According to ML-r²SCAN+rVV10, cesium yttrium tin sulfide (CsYSn5S11) (space group C2/m, No. 12) (remark: without LO-TO splitting) has a highest zone-center phonon frequency of 353 cm-1.
According to ML-r²SCAN+U, ordered Na0.5Li1.5CrF6 (space group Fdd2, No. 43) (remark: without LO-TO splitting) has a highest zone-center phonon frequency of 696 cm-1.
According to ML-r²SCAN+U, C13H16N4O4S (space group P-1, No. 2) (remark: without LO-TO splitting) has a highest zone-center phonon frequency of 3239 cm-1.
At the ML-r²SCANh level, potassium lead cerium sulfide (K2PbCeS4) (space group P2/m, No. 10) (remark: without LO-TO splitting) shows a highest zone-center phonon frequency of 278 cm-1.
At the ML-r²SCAN+U level, lithium vanadium palladium fluoride (Li2VPdF9) (space group P42/mnm, No. 136) (remark: without LO-TO splitting) shows a highest zone-center phonon frequency of 681 cm-1.
At the ML-r²SCAN level, hafnium aluminum gallium oxide (HfAl2Ga2O8) (space group P1, No. 1) (remark: without LO-TO splitting) shows a highest zone-center phonon frequency of 805 cm-1.
According to ML-r²SCAN, Mg3B7O13Br (space group R3c, No. 161) (remark: without LO-TO splitting) has a highest zone-center phonon frequency of 1325 cm-1.
At the ML-r²SCAN level, VCr2BO6 (space group Pnma, No. 62) (remark: without LO-TO splitting) shows a highest zone-center phonon frequency of 1015 cm-1.
At the ML-r²SCAN+rVV10 level, AlInSeS2 (space group Cmc21, No. 36) (remark: without LO-TO splitting) shows a highest zone-center phonon frequency of 475 cm-1.
According to ML-r²SCAN+rVV10, ZrBi2 (space group Cmcm) (remark: without LO-TO splitting) has a highest zone-center phonon frequency of 175 cm-1.
At the ML-r²SCAN level, copper aluminum carbide (Cu3AlC) (space group P-4m2, No. 115) (remark: without LO-TO splitting) shows a highest zone-center phonon frequency of 726 cm-1.
At the ML-r²SCAN level, TiBeGeO5 (space group Pnma, No. 62) (remark: without LO-TO splitting) shows a highest zone-center phonon frequency of 1018 cm-1.